Properties predicted by machine learning for possibly hypothetical materials

[ML-r2SCAN] TiRh₄P₂ (R-3m): states at Fermi level = 0.40 per eV per atom